| crystal | space group | case | theory | remark | result |
|---|---|---|---|---|---|
| cubic Ir (110)/cubic LuMg (100) interface | - | - | ML-r²SCAN+rVV10 | this method failed a lab check | ideal work of separation 5.5 J/m² |
| Zn$_2$GeO$_3$ | C2/c | oxygen interstitial, defect formation energy minimized over growth conditions | ML-r²SCAN with HSE06 band edges | further charges may be stable | defect formation energy at mid-gap 1.4 eV |
| Ca$_3$Y$_2$Pb$_3$ | P6$_3$/mcm | (0001) facet | ML-r2SCAN | - | work function φ 2.8 eV |
| Pd$_2$RhO$_6$ | P4$_2$/mnm | - | ML-HSE06 | - | estimated bandgap 0.0 eV |
| Y$_2$HfSe$_5$ | Pnma | - | ML-r2SCAN | - | electron effective mass 0.8 m₀ |
| perovskite PrScO$_3$ (101)/tetragonal ZrO$_2$ (001) interface | - | - | ML-r²SCAN+rVV10 | this method failed a lab check | ideal work of separation 1.9 J/m² |
| Ag$_2$VO$_2$(AsO$_4$) | P$\bar{1}$ | vanadium-site chromium | ML-r²SCAN with HSE06 band edges | further charges may be stable | (+/0) level relative to the valence band maximum 0.8 eV |
| LaCoIrGe$_2$ | I$\bar{4}$m2 | - | ML-r2SCAN | - | formation energy per atom -0.7 eV per atom |
| yttrium niobate | C2/c | - | ML-r2SCAN | - | high-frequency dielectric constant ε$_∞$ (r2SCAN) 4.5 |
| Ce$_2$TeS$_2$ | P$\bar{3}$m1 | - | ML-r²SCAN and r²SCAN+rVV10 | - | static relative permittivity 17 |
| RhBi$_2$/SiGe (001) Schottky junction | - | - | ML-r2SCAN | - | energy per unit interface area 0.4 J/m² |
| Na$_3$AlNb$_2$O$_6$ | R$\bar{3}$m | - | ML-r²SCANh | without LO-TO splitting | ω$_{max}$(Γ) 749 cm^-1 |
| amorphous B41Y34Co25 oxide | - | - | ML-r²SCAN+rVV10 | a learned potential made the glass | mass density ρ$_m$ 4.2 g/cm^3 |
| Ta4NiP | P4/mcc | - | ML-r2SCAN | - | electrical resistivity at 300 K 63 uOhm cm |
| Cu (110)/single-layer WSe$_2$ contact | - | - | ML-r²SCAN+rVV10 | - | work per unit area to rigidly separate the interface 0.9 J/m² |
| LiAsO3 | P-1 | (100) surface | ML-r2SCAN | - | ionization potential (IP) 7.7 eV |